Estimates for ideal, clean interfaces

Q: What does ML-r2SCAN+rVV10 give for the Nb(110)/Nb2C(01−11) (anti-CdI2 structure) interface (remark: this method has passed no lab check, and failed one on pairs that react)?
A: The work of separation W_sep is 4.2 J/m^2.

Task: estimate the ML-r2SCAN+rVV10 result for Fd-3m SrPd2(110) on Pm-3m Cu3Au(100).
Answer: work of separation W_sep 2.7 J/m^2

Task: estimate the ML-r2SCAN+rVV10 result for a film of VRh3(110) on YPt2(110).
Answer: work of separation W_sep 4.7 J/m^2

Q: What does ML-r2SCAN+rVV10 give for a film of TmAu(110) on orthorhombic BaTiO3(010) (remark: this method failed a lab check: work of separation)?
A: The work of separation W_sep is 1.8 J/m^2.